Estimates for ideal, clean interfaces

Compound; Theory; Remark; W_sep [J/m^2]
I4/m Ta4N5(001) on P-6m2 NbN(10-12); ML-predicted r2SCAN+rVV10; -; 4
Bi2Se3(0001) with an Al(111) overlayer; ML-predicted r2SCAN+rVV10; this method failed a lab check: work of separation; 0.5